ML-r2SCAN predicts that Zr$_{2}$CuSi [I4$_{1}$md] has an absolute value of the spin polarization at E$_{F}$ of 4.6 %.

ML-r2SCAN+rVV10 predicts that Cu (001) on top of Al-terminated Ti$_{2}$AlC (0001) (remark: this method failed a lab check) has an adhesion energy W$_{ad}$ (capped at twice the metal's surface energy) of 3.38 J/m2.